Machine-learning estimates for possibly hypothetical materials:

Y6IrO12 (R-3, No. 148) | ML-r2SCAN, quasi-harmonic to first order | mean linear thermal expansion coefficient at 300 K from r2SCAN: 7.8 ppm/°C
amorphous Hf0.68P0.25Mg0.07Ox | ML-r2SCAN meta-GGA (remark: a learned potential made the glass) | static dielectric constant: 12.9
Cr27Cu4GeRu12Pb3 (P-3m1, No. 164) | ML-r2SCAN meta-GGA | E_form: 0.09 eV/atom
CoIr3 (Pm-3m), Co and Ir on each other's sites, charge: 0 | ML-r2SCAN meta-GGA | ΔE for site exchange of a nearby atom pair: 0.07 eV